1. Zn0.66Ga0.2In0.14O1.17 glass: ML-r2SCAN+rVV10 (remark: a learned potential made the glass) mass density (ρ) 5.69 g/cm^3
2. glassy Sc0.34Al0.25Nb0.25Fe0.16: ML-r²SCAN (remark: a learned potential made the glass) mass density (ρ) 4.94 g/cm^3
3. In0.78Te0.13Zn0.09O1.52 glass: ML-r2SCAN+rVV10 (remark: a learned potential made the glass) mass density (ρ) 6.61 g/cm^3
4. Mg0.49Te0.51 glass: ML-r2SCAN+rVV10 (remark: a learned potential made the glass) mass density (ρ) 4.30 g/cm^3
5. Al0.18Te0.75S0.07 glass: ML-r2SCAN+rVV10 (remark: a learned potential made the glass) mass density (ρ) 5.10 g/cm^3
6. amorphous Sb57Zr7Te27Se9: ML-r2SCAN+rVV10 (remark: a learned potential made the glass) mass density (ρ) 5.90 g/cm^3
7. Nb0.58Ge0.42O2.29 glass: ML-r2SCAN+rVV10 (remark: a learned potential made the glass) mass density (ρ) 3.93 g/cm^3
8. glassy Co0.54Fe0.28Sc0.03B0.15: ML-r²SCAN (remark: a learned potential made the glass) mass density (ρ) 7.85 g/cm^3
9. TiBBaOxNy glass (Ti:B:Ba = 86:9:5, O:N = 32:68): ML-r2SCAN+rVV10 (remark: a learned potential made the glass) mass density (ρ) 4.19 g/cm^3
10. Sb0.09Te0.58Se0.33 glass: ML-r2SCAN+rVV10 (remark: a learned potential made the glass) mass density (ρ) 5.43 g/cm^3
11. AlGaZrOxNy glass (Al:Ga:Zr = 54:39:7, O:N = 94:6): ML-r2SCAN+rVV10 (remark: a learned potential made the glass) mass density (ρ) 4.16 g/cm^3
12. amorphous Si33In7Te60: ML-r2SCAN+rVV10 (remark: a learned potential made the glass) mass density (ρ) 4.46 g/cm^3
13. Al0.7Ta0.16P0.14O1.8 glass: ML-r2SCAN+rVV10 (remark: a learned potential made the glass) mass density (ρ) 4.05 g/cm^3
14. Si0.51B0.2Mg0.2Ba0.09O1.61 glass: ML-r2SCAN+rVV10 (remark: a learned potential made the glass) mass density (ρ) 2.76 g/cm^3
15. As0.32Sb0.08Se0.6 glass: ML-r2SCAN+rVV10 (remark: a learned potential made the glass) mass density (ρ) 4.58 g/cm^3
16. amorphous Mo83Co8N9: ML-r²SCAN (remark: a learned potential made the glass) mass density (ρ) 9.69 g/cm^3
17. Sb0.22Se0.64S0.14 glass: ML-r2SCAN+rVV10 (remark: a learned potential made the glass) mass density (ρ) 4.56 g/cm^3
18. Sb0.19Te0.49Se0.32 glass: ML-r2SCAN+rVV10 (remark: a learned potential made the glass) mass density (ρ) 5.50 g/cm^3
19. Zr0.39La0.35Hf0.26O1.825 glass: ML-r2SCAN+rVV10 (remark: a learned potential made the glass) mass density (ρ) 6.73 g/cm^3
20. Zn0.58In0.3Si0.12O1.27 glass: ML-r2SCAN+rVV10 (remark: a learned potential made the glass) mass density (ρ) 5.62 g/cm^3
21. Zr0.85Si0.08Al0.07O1.965 glass: ML-r2SCAN+rVV10 (remark: a learned potential made the glass) mass density (ρ) 5.14 g/cm^3
22. glassy Ca0.58Ti0.42: ML-r²SCAN (remark: a learned potential made the glass) mass density (ρ) 2.29 g/cm^3
23. Ge0.07Te0.93 glass: ML-r2SCAN+rVV10 (remark: a learned potential made the glass) mass density (ρ) 5.66 g/cm^3
24. SiBOxNy glass (Si:B = 72:28, O:N = 75:25): ML-r2SCAN+rVV10 (remark: a learned potential made the glass) mass density (ρ) 2.28 g/cm^3
25. Si0.55Zn0.36Zr0.09O1.64 glass: ML-r2SCAN+rVV10 (remark: a learned potential made the glass) mass density (ρ) 3.45 g/cm^3
26. Ta0.69Zr0.27Nb0.04O2.365 glass: ML-r2SCAN+rVV10 (remark: a learned potential made the glass) mass density (ρ) 7.00 g/cm^3
27. Sn₀.₅₂Si₀.₃₃Al₀.₁₅O₁.₉₃ glass: ML-r2SCAN+rVV10 (remark: a learned potential made the glass) mass density (ρ) 4.64 g/cm^3
28. glassy Fe0.78Co0.11P0.11: ML-r²SCAN (remark: a learned potential made the glass) mass density (ρ) 7.48 g/cm^3
29. Ge0.52Si0.48O2 glass: ML-r2SCAN+rVV10 (remark: a learned potential made the glass) mass density (ρ) 2.97 g/cm^3
30. amorphous As34Sb15Te51: ML-r2SCAN+rVV10 (remark: a learned potential made the glass) mass density (ρ) 5.55 g/cm^3
31. glassy Fe0.7Co0.22P0.08: ML-r²SCAN (remark: a learned potential made the glass) mass density (ρ) 7.67 g/cm^3
32. Al0.49B0.33Si0.13Sr0.05O1.54 glass: ML-r2SCAN+rVV10 (remark: a learned potential made the glass) mass density (ρ) 2.67 g/cm^3